Estimated by a model fitted to DFT

## Mg(10-10)/ZrSiO4(110) interface
surrogate r2SCAN+rVV10 results
remark: this method failed a lab check: work of separation
ideal work of separation: 0.83 J/m²

## Zn(0001) on Sr-ended SrSnO3(010) (orthorhombic perovskite structure)
surrogate r2SCAN+rVV10 results
remark: this method failed a lab check: a work of adhesion's change between two substrates
ideal work of separation: 0.91 J/m²

## TbMg(100)/Hf5Te4(110) interface
surrogate r2SCAN+rVV10 results
ideal work of separation: 1.88 J/m²

## Ra(110)/InN(0001)B interface
surrogate r2SCAN+rVV10 results
remark: this method failed a lab check: work of separation
ideal work of separation: 2.37 J/m²

## Ir(111) on TaSi2(0001) (C40 structure)
surrogate r2SCAN+rVV10 results
remark: this method has passed no lab check, and failed one on pairs that react
ideal work of separation: 4.99 J/m²

## R-3m Bi(01-12) on P63/mmc Na3P(10-10)
surrogate r2SCAN+rVV10 results
remark: this method failed a lab check: work of separation
ideal work of separation: 0.51 J/m²

## Ag(111)/Cu6Sn5(100) interface
surrogate r2SCAN+rVV10 results
ideal work of separation: 1.75 J/m²

## CoAl(110)/PtS(001) interface
surrogate r2SCAN+rVV10 results
remark: this method failed a lab check: work of separation
ideal work of separation: 2.05 J/m²

## PtAl(111)/Li2S(111) interface
surrogate r2SCAN+rVV10 results
remark: this method failed a lab check: work of separation
ideal work of separation: 1.31 J/m²

## CaTi2O4(001)/LiC(101) interface
surrogate r2SCAN+rVV10 results
remark: this method failed a lab check: work of separation
ideal work of separation: 1.18 J/m²

## TaIr3(111)/In(110) interface
surrogate r2SCAN+rVV10 results
ideal work of separation: 2.93 J/m²

## I4/mmm Ba2ZrS4(001) on Pnma Sr2Si(100)
surrogate r2SCAN+rVV10 results
ideal work of separation: 0.95 J/m²